CdGa4P4Se in R3m, rhombohedral, vacant gallium site (Va_Ga), growth conditions most conducive to defect formation / ML-r2SCAN with HSE06 band edges (remark: further charges may be stable) / energy of defect formation with the Fermi level at the gap centre: 2.08 eV
Co2Lu4O4S8Zn3 in P-1, triclinic, vacant zinc site (Va_Zn), growth conditions most conducive to defect formation / ML-r2SCAN with HSE06 band edges (remark: further charges may be stable) / energy of defect formation with the Fermi level at the gap centre: 1.38 eV
CdSnAsP in I212121, interstitial H / an ML model of the study of a defect (r2SCAN+rVV10, against HSE06's band edges) (remark: further charges may be stable) / defect formation energy (DFE) with EF at the center of the band gap, under defect-favoring growth conditions: 1.07 eV
BaMgO8Si2Sr2 in P-3m1, trigonal, fluorine substituting for oxygen (F_O), growth conditions most conducive to defect formation / ML-r2SCAN with HSE06 band edges (remark: further charges may be stable) / energy of defect formation with the Fermi level at the gap centre: 0.46 eV
Ga3AlP4 in P-43m, Si on Al's site / an ML model of the study of a defect (r2SCAN, against HSE06's band edges) (remark: further charges may be stable) / defect formation energy (DFE) with EF at the center of the band gap, under defect-favoring growth conditions: 0.11 eV
S2W in P63/mmc, hexagonal, praseodymium substituting for tungsten (Pr_W) / an ML model of the study of a defect (r2SCAN+rVV10, against HSE06's band edges, with one trapped carrier's self-interaction removed) (remark: further charges may be stable) / defect formation energy (DFE) with EF at the center of the band gap, under defect-favoring growth conditions: 4.79 eV
BiNbO4 in P-1, interstitial H / an ML model of the study of a defect (r2SCAN, against HSE06's band edges, with one trapped carrier's self-interaction removed) (remark: further charges may be stable) / defect formation energy (DFE) with EF at the center of the band gap, under defect-favoring growth conditions: 0.23 eV
BaBiFMg in P4/nmm, tetragonal, aluminum substituting for magnesium (Al_Mg), growth conditions most conducive to defect formation / ML-r2SCAN+rVV10 with HSE06 band edges (remark: further charges may be stable) / energy of defect formation with the Fermi level at the gap centre: 0.16 eV
GeS2 in R-3m, rhombohedral, hydrogen in an interstitial position (H_i), growth conditions most conducive to defect formation / ML-r2SCAN+rVV10 with HSE06 band edges (remark: further charges may be stable) / energy of defect formation with the Fermi level at the gap centre: 0.48 eV
AlAsSeZn in R3m, rhombohedral, manganese substituting for zinc (Mn_Zn) / an ML model of the study of a defect (r2SCAN+rVV10, against HSE06's band edges, with one trapped carrier's self-interaction removed) (remark: further charges may be stable) / defect formation energy (DFE) with EF at the center of the band gap, under defect-favoring growth conditions: 0.17 eV
Al2C2Mg in P-3m1, trigonal, cobalt in an interstitial position (Co_i), growth conditions most conducive to defect formation / ML-r2SCAN with HSE06 band edges (remark: further charges may be stable) / energy of defect formation with the Fermi level at the gap centre: 3.78 eV
BiSiTe3 in P-31m, Br on Te's site, in the growth that favours it most / ML-r2SCAN+rVV10 with HSE06 band edges (remark: further charges may be stable) / energy of defect formation with the Fermi level at the gap centre: 0.67 eV